Rough figures, taken from calculations and perturbed at random

approximate HSE06 predicts that Nb replacing Ti adjacent to Y replacing Ti in anatase TiO2 has a transition level above valence band (+1/0) of 1.02 eV.

approximate HSE06 gives Ca replacing Hf adjacent to Cu at an interstitial site in baddeleyite-type HfO2 a binding energy (positive if they attract) (Ca_Hf(-1) + Cu_i(+2) → Ca_Hf–Cu_i(+1)) of 1.42 eV.

approximate HSE06 gives Be on Al's site next to O on As's site in zinc-blende AlAs (space group F-43m) a binding energy (positive if they attract) (between neutral defects) of 2.3 eV.

approximate HSE06 gives La replacing Hf adjacent to Si replacing Hf in HfZrO4 (space group Pc, no. 7) (long-range-ordered alloy) (remark: the host may rearrange around La_Hf–Si_Hf(+1)) a binding energy (positive if they attract) (La_Hf(0) + Si_Hf(+1) → La_Hf–Si_Hf(+1)) of 0.59 eV.